Surrogate-model predictions (not calculations)

Formula, Theory, Ev(Te) - Ev(AgAlSe2) [eV]
AgAlSe2(101) with a Te(10-10) overlayer, ML-r2SCAN+rVV10 with HSE06 band edges, 1.0